Estimated by a model fitted to DFT

GaSb, diffusing Si interstitials, q = 0, zinc-blende | surrogate HSE06 | migration energy: 0.7 eV
bulk 2H-MoS2, Ta_Mo-Be_i complex | surrogate HSE06 | energy gain upon Ta_Mo(-1) + Be_i(+2) → Ta_Mo–Be_i(+1): 0.97 eV